C18H30Br2N6O8 (P-1) was studied in ML-r²SCAN+rVV10, where its bulk modulus B equals 15.6 GPa.
CaMgAu4 (C2/m) was studied in ML-r²SCAN, where its bulk modulus B equals 83 GPa.
PtZn₃ (Pmmn) was studied in ML-r²SCAN, where its bulk modulus B equals 146 GPa.
Within ML-r²SCAN, Ca₂YAg₄ (I4/mmm) is found to have a bulk modulus B of 52 GPa.